Estimated by a model fitted to DFT

1. baddeleyite-type hafnium(IV) oxide, B–vacancy complex (B_Hf–V_Hf): surrogate HSE06 (remark: shallow levels aren't counted) transition level below conduction band (-1/-3) 3.65 eV